{"compound": "cubic NaI(100)/cubic TbHg(110) junction", "method": "ML-r²SCAN+rVV10", "remark": "this method failed a lab check", "W_sep [J/m2]": 0.59}
{"compound": "C₄H₄Li₂O₆", "space_group": "P2₁/c, #14", "method": "ML-r²SCAN+rVV10", "remark": "without LO-TO splitting", "highest Γ-point phonon frequency [cm⁻¹]": 3294}
{"compound": "GaAs", "space_group": "F4̄3m, #216", "system": "gallium vacancy, in the growth limit that most favours this defect", "method": "ML-r²SCAN with HSE06 band edges", "remark": "further charges may be stable", "formation energy ΔEf with the Fermi level at the center of the bandgap [eV]": 2.26}
{"compound": "Immm CsO(011) on Aea2 Si2CN4(100)", "method": "ML-r²SCAN+rVV10 with HSE06 band edges", "VBO (film − the substrate) [eV]": 3.16}
{"compound": "Mg9Sn3Pt4Rh8", "space_group": "P-62m", "system": "(10-10) surface", "method": "ML-r2SCAN", "workfunction [eV]": 4.17}
{"compound": "Zr4CaFeRu2O12", "space_group": "P4", "method": "ML-r²SCAN+U", "G-modulus [GPa]": 77}
{"compound": "Eu₃Cu₃Te₃C₃F₄", "space_group": "P2, #3", "method": "ML-r²SCAN and HSE06", "static εr": 13.6}
{"compound": "ordered Sc₃AsSe₁.₅S₀.₅", "space_group": "R3m, #160", "system": "(101̄4) face", "method": "ML-RPBE", "DFT (RPBE) adsorption energy for H* [eV]": 0.13}
{"compound": "Cs2LiCl3", "space_group": "Cmcm", "method": "ML-r2SCAN", "high-frequency dielectric constant ε∞ (r2SCAN)": 2.53}
{"compound": "IrZnIn", "space_group": "P42/mmc", "system": "Ir migration by the interstitial mechanism, path: the easiest", "method": "ML-r²SCAN on a learned potential's paths", "migration barrier Em [eV]": 1.16}
{"compound": "Ru₃Sn–a-HfO₂ interface", "method": "ML-r2SCAN", "remark": "a learned potential made the glass; this method failed a lab check", "effective metal work function [eV]": 4.35}
{"compound": "cubic KF(100)/SiO₂(001) (I4̄2d), lattice match 2", "method": "ML-r²SCAN+rVV10 with HSE06 band edges", "VBO (film − the substrate) [eV]": 1.42}